Task: estimate the ML-r2SCAN+rVV10 with HSE06 band edges result for Tb at the Si position in As3KSi2 [C2/c] (at the chemical potential limit most favorable to the defect) (remark: further charges may be stable).
Answer: formation energy (E<sub>F</sub> = E<sub>g</sub>/2) 2.18 eV

Task: estimate the ML-r²SCAN result for La3Ir2GeSn3 [P-62m].
Answer: ħω_p 2.64 eV

Q: What does ML-r2SCAN+rVV10 with HSE06 band edges give for the Sb(0001)/TiO2-terminated cubic perovskite-type BaTiO<sub>3</sub>(001) interface?
A: The n-type SBH is 0.55 eV.

Task: estimate the ML-HSE result for B1 Ca1 O5 W1 [C2/c, monoclinic].
Answer: predicted band gap 1.22 eV

Q: What does ML-r²SCAN give for amorphous AlSiYO<sub>x</sub> (Al:Si:Y = 76:21:3) (remark: a learned potential made the glass)?
A: The formation energy E<sub>f</sub> is -3.10 eV/atom.

Task: estimate the ML-r²SCAN result for Nb<sub>8</sub>VC<sub>4</sub>S<sub>8</sub> [R-3m].
Answer: formation energy -1.07 eV/atom

Q: What does ML-r2SCAN with HSE06 band edges give for O-terminated diamond(100) covered by ZrNi<sub>2</sub>Si<sub>2</sub> (remark: this method failed a lab check)?
A: The n-type SBH is 3.11 eV.

Q: What does ML-r2SCAN+rVV10 with HSE06 band edges give for a rhombohedral RbNdSe<sub>2</sub>(10-14)/perovskite GdGaO<sub>3</sub>(001) junction (remark: 4f levels left out)?
A: The hole barrier from RbNdSe<sub>2</sub> into GdGaO<sub>3</sub> is 2.00 eV.